# Values estimated by a neural network for real and hypothetical materials (not first-principles results)

Task: estimate the ML-r2SCAN shifted to the HSE06 gap result for Lu3Nb4InO13 (P3).
Answer: photovoltaic efficiency limit of a 0.5 μm film from direct optical transitions 24.0 %